* BiNa3Cl6 (P42/m): ML-r2SCAN shifted to the HSE06 gap+SOC Abbe number 15.8
* C16H14N4S2 (Pc): ML-r2SCAN+rVV10 shifted to the HSE06 gap Abbe number 17.9